Estimated by a model fitted to DFT

compound  method  remark  work of separation [J/m²]
MgB2(10-10) [P6/mmm] covered by AlB2(10-12) [P6/mmm]  ML-r2SCAN+rVV10  -  3.35
SnF3(100) [Fm-3m] covered by LaP(100) [Fm-3m]  ML-r2SCAN+rVV10  -  0.85
TbMg(111) [Pm-3m] covered by Pd(100) [Fm-3m]  ML-r2SCAN+rVV10  -  4.1
Al2O3(100) [C2/m] covered by SrN6(001) [Fddd]  ML-r2SCAN+rVV10  -  0.43
TaSi2(0001) [P6422] covered by HfW2(111) [Fd-3m]  ML-r2SCAN+rVV10  -  5.41
I-42d ZnSnAs2(100) on I4/mmm Ba2PbO4(001)  ML-r2SCAN+rVV10  -  1
ZrH2(101) [I4/mmm] covered by Sn(101) [I41/amd]  ML-r2SCAN+rVV10  -  1.69
LaCd(110) [Pm-3m] covered by TiRe(100) [Pm-3m]  ML-r2SCAN+rVV10  -  3.3
Nb3Sn(111) [Pm-3n] covered by Ni3Si(111) [Pm-3m]  ML-r2SCAN+rVV10  -  3.76
Ge4As2Te7(0001) [R-3m] covered by BaNb4O6(001) [P4/mmm]  ML-r2SCAN+rVV10  this method failed a lab check: work of separation  0.7
Fm-3m Ni(111) on Pnma Ca3AsN(110)  ML-r2SCAN+rVV10  this method failed a lab check: work of separation  1.54
TbVO4(110) [I41/amd] covered by ZnSiN2(100) [Pna21]  ML-r2SCAN+rVV10  -  1.37
ZrN(100) [Fm-3m] covered by TaC(100) [Fm-3m]  ML-r2SCAN+rVV10  -  3.79
GeO2(101) [P42/mnm] covered by SrHg(100) [Pm-3m]  ML-r2SCAN+rVV10  this method failed a lab check: work of separation  3.32
AlGaAs2(112) [P-4m2] [zincblende (110)] covered by Ba3As2O8(01-12) [R-3m]  ML-r2SCAN+rVV10  -  1.12
P63/mmc Ti2AlC(0001) on P4/mmm MnPd(001)  ML-r2SCAN+rVV10  -  3.85
W(111) [Pm-3n] covered by FeRh(100) [Pm-3m]  ML-r2SCAN+rVV10  -  5.49
Pm-3m ZrRh3(110) on Im-3m Na(100)  ML-r2SCAN+rVV10  -  1.67
NbRh3(111) [Pm-3m] covered by LaRh2(111) [Fd-3m]  ML-r2SCAN+rVV10  -  3.52
SrSb2O6(10-12) [P-31m] covered by FeS2(100) [Pa-3]  ML-r2SCAN+rVV10  -  0.98
Pt3Si(10-1) [C2/m] covered by Os(10-11) [P63/mmc]  ML-r2SCAN+rVV10  -  4.31
LaBi(100) [Fm-3m] covered by HoTl(100) [Pm-3m]  ML-r2SCAN+rVV10  -  1.54
TiN(100) [Fm-3m] covered by AuSn(0001) [P63/mmc]  ML-r2SCAN+rVV10  -  1.26
P-6m2 TaN(10-10) on I-4 Zr3Te(100)  ML-r2SCAN+rVV10  -  2.55